# Estimates from a network trained on simulations (not first-principles results)

ML-DFT (PBEsol) run on CaZr4Ru3Zn [P4/nmm, No. 129] finished: E = 131 GPa
ML-hybrid DFT (HSE06) run on iron tetraphosphide [P21/c, No. 14], carbon substitutional on phosphorus (C_P) (remark: further charges may be stable) finished: (1+/0) defect level below the bottom of the conduction band = 1.48 eV
ML-DFT (r2SCAN) run on PtGa5 [I4/mcm, No. 140] finished: Poisson's ratio ν = 0.280
ML-DFT (r2SCAN) run on Ta6C2N [Pbcn, No. 60] finished: E = 398 GPa
ML-DFT (r2SCAN) run on Ca4Cu6SiIr2 [P4/mmm, No. 123] finished: bulk modulus of elasticity = 73 GPa
ML-DFT (r2SCAN) run on Mg4Cu3TiO9 [Pm-3n, No. 223] finished: bulk modulus of elasticity = 176 GPa
ML-r2SCAN+U and HSE06 run on Gd2CuTiO6 [P21/c, No. 14] finished: ε_ion = 24.0
ML-DFT (r2SCAN) run on Sr3Pd4Ga2 [C2/m, No. 12] finished: smallest principal value of unscreened ħω_p = 2.28 eV
ML-r2SCAN + SOC run on In3GeBr5 [P212121, No. 19] finished: magnitude of the conduction-band spin splitting = 26.6 meV
ML-DFT (r2SCAN) run on Zn3Cr9Ga3C4 [R3m, No. 160] finished: interband contribution to ε2 at 1.5 eV = 29.1
ML-r2SCAN+rVV10 run on Ag2ScGaTe2Se2 [C2, No. 5], absolute temperature 300 K finished: median mean free path Λ of thermal energy carriers = 5.2 nm
ML-r2SCAN+U run on Sr6V2NiH6Se2O23 [P1] finished: vibrational contribution to the free energy at 298 K = 75 meV atom⁻¹